Values estimated by a neural network for materials that may not exist (not simulated directly):

crystal, symmetry, case, functional, swap energy ΔE_swap for two nearby atoms [eV]
GeTeSe4, C2/m, "Te and Ge on each other's sites, charge: 0", ML-r2SCAN+rVV10, 0.16
NiRh5Zn6, #193, "one rhodium and one zinc atom with their lattice sites swapped, charge: 0", ML-r²SCAN, 0.59
EuPdCd, #62, "one cadmium and one palladium atom with their lattice sites swapped, charge: 0", ML-r²SCAN, 0.94
Ba2Mn5O9, #123, "one barium and one manganese atom with their lattice sites swapped, charge: 0", ML-r²SCAN, 5.22